ML-r²SCAN+rVV10 predicts that amorphous Ge–Sb–P–S (12 at.% Ge, 29 at.% Sb, 13 at.% P and 46 at.% S) (remark: a learned potential made the glass) has a Young's modulus of 23 GPa.
ML-r²SCAN+rVV10 predicts that amorphous Si75Mg20B5 oxide (remark: a learned potential made the glass) has a Young's modulus of 70 GPa.
ML-r²SCAN+rVV10 gives amorphous Si47Nb29Ni24 oxide (remark: a learned potential made the glass) a Young's modulus of 65 GPa.
ML-r²SCAN+rVV10 gives amorphous Al63Si19Zr18 oxynitride with 92% N (remark: a learned potential made the glass) a Young's modulus of 212 GPa.
ML-r²SCAN+rVV10 predicts that amorphous Hf-Al-O-N (cation ratio Hf:Al = 98:2, N/(N+O) = 0.11) (remark: a learned potential made the glass) has a Young's modulus of 157 GPa.
ML-r²SCAN+rVV10 gives amorphous Si75Mg25 oxynitride with 19% N (remark: a learned potential made the glass) a Young's modulus of 105 GPa.
ML-r²SCAN+rVV10 gives amorphous Zr0.57Si0.34Nb0.09Ox (remark: a learned potential made the glass) a Young's modulus of 100 GPa.
ML-r²SCAN+rVV10 predicts that amorphous Zr0.39Al0.32Ta0.29Ox (remark: a learned potential made the glass) has a Young's modulus of 126 GPa.
ML-r²SCAN+rVV10 gives amorphous In42Sn41Ga17 oxide (remark: a learned potential made the glass) a Young's modulus of 119 GPa.
ML-r²SCAN+rVV10 predicts that amorphous Hf70Ba19Nb11 oxide (remark: a learned potential made the glass) has a Young's modulus of 104 GPa.
ML-r²SCAN+rVV10 gives amorphous Sn0.28W0.27Zn0.28Zr0.17Ox (remark: a learned potential made the glass) a Young's modulus of 86 GPa.
ML-r2SCAN predicts that amorphous Co–Mo–P (41 at.% Co, 5 at.% Mo and 54 at.% P) (remark: a learned potential made the glass; the modulus is about 15% above a fully relaxed glass's) has a Young's modulus of 148 GPa.